Crystal	Symmetry	Case	Functional	Result
H41C19	P-4, #81	-	ML-r2SCAN+rVV10	bulk modulus 13 GPa
CsMg4Ga2Fe2 intermetallic	Cm, #8	(010) surface	ML-DFT (r2SCAN)	surface energy 0.6 J/m2